A fitted model's guesses for known or invented materials (not simulated directly).

[ML-r²SCAN] SnYO2N (P2_1/c, No. 14) (remark: without LO-TO splitting): highest-frequency Γ mode without LO–TO splitting = 725 cm⁻¹
[ML-r²SCAN] AlMg2KTe4 (C222_1, No. 20), (151) surface plane: surface formation energy = 0.3 J/m2
[ML-r²SCAN] RhSn2 on AlGaN2(000-1): interfacial energy σ = 2.1 J/m2
[ML-r²SCAN] zirconium (Zr) (P6_3/mmc, No. 194), Mo in dilute solid solution: solution energy relative to the elemental solute = 1.2 eV
[ML-r²SCAN] HfZr2Ga4C6 (R-3m), (0001) surface: E_ads of CO (r2SCAN) = -0.6 eV
[ML-r²SCAN] MoMg2C2 (Pnma, No. 62), (001) surface plane: surface formation energy = 1.0 J/m2
[ML-HSE06 with spin-orbit coupling] C4H5O2N3 (P21): predicted bandgap = 4.7 eV
[an ML model of a dielectric-dependent hybrid + spin-orbit coupling] BiAl0.75Sc0.25O3/LaAlO3 heterostructure on PbTi0.5Ge0.5O3(001) (remark: this method failed a lab check): band offset VBM(BiAl0.75Sc0.25O3) − VBM(LaAlO3) = 0.8 eV
[ML-HSE06] Ni3Co10O16 (Pmmn, No. 59): ΔH_f = -1.3 eV/atom
[ML-r2SCAN and r2SCAN+rVV10] Ba2NBr (R-3m): electronic part of the relative permittivity (ε_el) = 5.0
[ML-r²SCAN] Sn2MnTe4 (P1, No. 1), neutral vacant manganese site, Mn-rich limit: energy of formation = 1.4 eV
[ML-r2SCAN+rVV10 with HSE06 band edges] LaS2 (P21/c), Ga on S's site, in the growth that favours it most (remark: further charges may be stable): formation energy with the Fermi level at midgap = 1.8 eV